{"formula": "Y13Sr2", "sg": "P-1", "xc": "ML-r2SCAN meta-GGA", "Pugh ratio (K/G)": 1.59}
{"formula": "LiY4Si3BS12O2", "sg": "Pm", "xc": "ML-r2SCAN meta-GGA", "Pugh ratio (K/G)": 1.99}
{"formula": "Pu2Fe2Al2C", "sg": "C2/m", "xc": "ML-r2SCAN meta-GGA", "Pugh ratio (K/G)": 1.75}
{"formula": "TiRuPtP", "sg": "F-43m", "xc": "ML-r2SCAN meta-GGA", "Pugh ratio (K/G)": 5.68}
{"formula": "Ba2GeSe3F2", "sg": "Pnma", "xc": "ML-r2SCAN+rVV10", "Pugh ratio (K/G)": 1.81}
{"formula": "CrMn2Pd", "sg": "P4/mmm", "xc": "ML-r2SCAN meta-GGA", "Pugh ratio (K/G)": 1.82}
{"formula": "NiGa4Al", "sg": "I4/mcm", "xc": "ML-r2SCAN meta-GGA", "Pugh ratio (K/G)": 1.71}
{"formula": "Ca7Co5H21", "sg": "Immm", "xc": "ML-r2SCAN meta-GGA", "Pugh ratio (K/G)": 1.42}
{"formula": "Sc6Pt5", "sg": "Immm", "xc": "ML-r2SCAN meta-GGA", "Pugh ratio (K/G)": 2.98}
{"formula": "MgAu2Al", "sg": "P4/mmm", "xc": "ML-r2SCAN meta-GGA", "Pugh ratio (K/G)": 3.37}
{"formula": "B2(TeO4)3", "sg": "R-3", "xc": "ML-r2SCAN+U", "Pugh ratio (K/G)": 1.48}
{"formula": "Sn5BSe4", "sg": "I4/m", "xc": "ML-r2SCAN meta-GGA", "Pugh ratio (K/G)": 2.05}
{"formula": "MnNi8Zn3N3", "sg": "Pmmm", "xc": "ML-r2SCAN meta-GGA", "Pugh ratio (K/G)": 2.58}
{"formula": "Sr3Zn3Sn2", "sg": "Cmcm", "xc": "ML-r2SCAN meta-GGA", "Pugh ratio (K/G)": 1.47}
{"formula": "CaMgNb4RuO14", "sg": "C2/m", "xc": "ML-r2SCAN meta-GGA", "Pugh ratio (K/G)": 2.06}
{"formula": "Y5SbSe4", "sg": "F-43m", "xc": "ML-r2SCAN meta-GGA", "Pugh ratio (K/G)": 2.05}